Estimates, from a fitted model

K12Mn3Cd3Se2Br20    ML-estimated formation energy    -1.82 eV per atom